According to ML-r2SCAN+U, the (11-20) NiTiO3 surface (R-3, no. 148) (from the bulk band edges) has an ionization energy of 7.27 eV. At the ML-r²SCAN level, the (10-11) surface of Li2O2 (P63/mmc) (from the bulk band edges) shows an ionization energy of 3.53 eV. At the ML-HSE06 level, the (0001) surface of Sr3Sm4O9 (R32) (from the bulk band edges) (remark: 4f levels left out) shows an ionization energy of 3.02 eV. According to ML-r2SCAN+rVV10, the (100) surface of AlAsS3 (P21/c) (from the bulk band edges) has an ionization energy of 6.26 eV. According to ML-HSE06, the (10-1) CaNb2O6 surface (C2/m, no. 12) (from the bulk band edges) has an ionization energy of 8.36 eV. At the ML-r2SCAN+U level, the (110) MgCoMnF6 surface (I4/mmm, no. 139) (from the bulk band edges) shows an ionization energy of 6.92 eV. According to ML-r2SCAN+rVV10, the (100) TaVAg6Te2Se4S2 surface (P1, no. 1) (from the bulk band edges) has an ionization energy of 4.96 eV. According to ML-r²SCAN, the (112) Si3As surface (C2/m, no. 12) (from the bulk band edges) has an ionization energy of 5.11 eV. At the ML-r2SCAN+rVV10 level, the (010) surface of RbBaNbS4 (Pnma) (from the bulk band edges) shows an ionization energy of 5.92 eV. According to ML-r²SCAN, the (01-15) Y2Bi6Br2O11 surface (R3m, no. 160) (from the bulk band edges) has an ionization energy of 5.47 eV. At the ML-r2SCAN+rVV10 level, the (10-1) surface of K3DyAs2O8 (C2/c) (from the bulk band edges) (remark: 4f levels left out) shows an ionization energy of 6.11 eV. At the ML-r2SCAN+U level, the (100) surface of BrO2 (P4/ncc) (from the bulk band edges) shows an ionization energy of 7.59 eV.